A machine-learned model estimated all of the following values to approximate the stated functional; they are not calculations or measurements. Some random noise has been added.

The table lists the estimated HSE06 pair binding energy (neutral charge states, negative if unbound) for interstitial C paired with one Ga atom in place of a host Y atom at nearest-neighbour distance in bixbyite Y2O3 as about 1.7 eV.
For the defect-pair binding energy for one Al atom in an interstitial position and the Au_Ge substitutional defect in adjacent positions in the SiGe, ordered as zinc blende (the real alloy is random) lattice (remark: all defects neutral), the estimated HSE06 value is about 2.1 eV.
At the estimated r2SCAN level, the relaxed film-substrate work of separation for the interface between In(101) and LiF(001) (rock salt structure) containing an amount of Zr equivalent to 1/2 ML (remark: not checked against measurements) is 0.5 J/m2.
The estimated HSE06 value of the binding energy for one vanadium atom in place of a host In atom as a nearest neighbour of an empty O lattice site in bixbyite In2O3 (remark: all defects neutral) is about -0.1 eV.
We report the estimated HSE06 binding energy (neutral pair relative to its separate neutral parts, positive if bound) for Ga substituting for Y in the first coordination shell of one W atom in an interstitial position in Y2O3 (Ia-3) as about 1.97 eV.
Going by estimated HSE06, the binding energy (cost of moving the two defects far apart, all species neutral) for the nearest-neighbour configuration of an interstitial Au atom and the H interstitial in monoclinic HfO2 should be 2.7 eV.
The table lists the estimated r2SCAN+rVV10 relaxed work of separation (cost per unit area of detaching the film, with the impurity on the more favourable face) for Ta(110) bonded to MgAl2O4(001) (spinel structure) with 3.1 O atoms per square nanometre in between (remark: this method failed a lab check: a work of adhesion's change between two substrates) as 0.7 J/m².
For the impurity-modified work of separation of TiAl(101)/baddeleyite-type HfO2(111) with 13.3 atoms of H per square nanometre between film and substrate (remark: not checked against measurements), estimated r2SCAN yields about 0.3 J/m².
The estimated HSE06 defect-defect binding energy for interstitial vanadium in the first coordination shell of the Bi_Te substitutional defect in zinc-blende ZnTe (remark: all defects neutral) is 2.3 eV.
Checked the estimated HSE06 sequential binding energy (energy with which the preformed neutral cluster holds one further neutral interstitial) for one Nb atom in an interstitial position added to a dopant-vacancy complex of composition Sn3V in Si and got about 1.94 eV.
Estimated HSE06 puts the pairing energy (isolated neutral defects minus neutral pair, positive if bound) for α-Al2O3 with a single Ti atom replacing Al sitting right next to Mn substituting for Al at 1.9 eV.
Method: estimated r2SCAN; property: relaxed interfacial work of separation; structure: Mg(0001) deposited over N at a coverage of 3/4 ML on rhombohedral MoB2-type MoB2(10-14) (remark: not checked against measurements); value: 2.4 J/m².
[estimated r2SCAN+rVV10] The relaxed work of separation (impurity left on the energetically preferred surface) for the AgMg(110)/CoSi2(111) (fluorite structure) junction incorporating 1.3e15 O atoms per square centimetre (remark: this method has passed no lab check, and failed one on pairs that react) is 3.63 J/m².
The value we adopt for the estimated HSE06 pairing energy (isolated neutral defects minus neutral pair, positive if bound) of the nearest-neighbour configuration of an adsorbed Mo atom and Al at a site normally held by Mo in monolayer MoS2 is 2.54 eV.
With exchange and correlation described by estimated r2SCAN, the segregation energy (dopant energy at the best interface site minus that inside the semiconductor) for an interface between Ti and SiGe(110) containing P on the Si sublattice (remark: an idealized interface) is about -1.8 eV.
